Properties predicted by machine learning for materials that may not exist (not calculations)

crystal & symmetry & system & functional & result \\
\hline
Se(10$\bar{1}$0) (P3$_{1}$21)/BaMoO$_{4}$(001) (I4$_{1}$/a) junction & - & - & ML-r²SCAN+rVV10 with HSE06 band edges & valence band offset (Se relative to BaMoO$_{4}$) 2.6 eV \\
Nb & Im-3m & dilute Mo solute & ML-r2SCAN & solution enthalpy referenced to the pure solute element -0.3 eV \\
K$_{2}$CaV$_{3}$PO$_{12}$ & Pc & - & ML-r2SCAN & rigidity modulus 18 GPa \\
Ba$_{4}$SnS$_{5}$ & Cm & - & ML-r²SCANh & optical permittivity ε$_{opt}$ 5.0 \\